# ML estimates for possibly hypothetical materials (not first-principles results)

Calculations on non-crystalline As$_{23}$Ge$_{52}$Se$_{25}$ with ML-r2SCAN+rVV10 (remark: a learned potential made the glass) yield a per-atom formation energy of 0.01 eV atom⁻¹. With ML-r2SCAN+rVV10, we obtain for monoclinic KTmZrSe$_{4}$ (P2/c) (remark: 4f levels left out) an estimated VBM–CBM gap of 1.40 eV.